Values estimated by a neural network for real and hypothetical materials (not calculations):

P63/mmc Ru(10-10) on P63cm GdInO3(10-10) by ML-r²SCAN+rVV10 (remark: this method failed a lab check) => work of separation 2.01 J/m2
rhombohedral CuAlO<sub>2</sub>(01-12) with a fcc Pt(100) overlayer by ML-r²SCAN+rVV10 (remark: this method failed a lab check) => work of separation 1.54 J/m2